Estimated by a model fitted to DFT

anatase titanium dioxide, zinc substitutional on titanium neighboring a vanadium interstitial / surrogate HSE06 hybrid DFT (remark: shallow levels aren't counted) / E<sub>c</sub> − ε(−/2−): 0 eV
θ-alumina [C2/m, monoclinic], beryllium-zinc pair (Be<sub>Al</sub>–Zn<sub>Al</sub>) / surrogate HSE06 hybrid DFT (remark: shallow levels aren't counted) / E<sub>c</sub> − ε(−/2−): 4.75 eV
diamond cubic Si [Fd-3m], B on Si's site next to F on Si's site / surrogate HSE06 hybrid DFT (remark: shallow levels aren't counted) / E<sub>c</sub> − ε(+/0): 0.39 eV
GaN (gallium nitride), lithium-manganese pair (Li<sub>i</sub>–Mn<sub>i</sub>) / estimated HSE06 hybrid DFT (remark: shallow levels aren't counted) / E<sub>c</sub> − ε(2+/+): 1.3 eV
4H-SiC [P63mc], B on Si's site next to F on C's site / ML-HSE06 hybrid DFT (remark: shallow levels aren't counted) / E<sub>c</sub> − ε(2+/+): 1.33 eV
monoclinic HfO2 [P21/c], Zr on Hf's site next to interstitial vanadium (V, which isn't a vacancy) / ML-estimated HSE06 hybrid DFT (remark: shallow levels aren't counted) / E<sub>c</sub> − ε(3+/2+): 3.23 eV
fluorite calcium fluoride, manganese-potassium pair (Mn<sub>Ca</sub>–K<sub>i</sub>) / ML-estimated HSE06 hybrid DFT (remark: shallow levels aren't counted) / E<sub>c</sub> − ε(2+/+): 6.54 eV
ordered Hf<sub>0.5</sub>Zr<sub>0.5</sub>O<sub>2</sub> [Pc, monoclinic], boron-yttrium pair (B<sub>Zr</sub>–Y<sub>Zr</sub>), ordered alloy phase / ML-predicted HSE06 hybrid DFT (remark: shallow levels aren't counted) / E<sub>c</sub> − ε(0/2−): 4.17 eV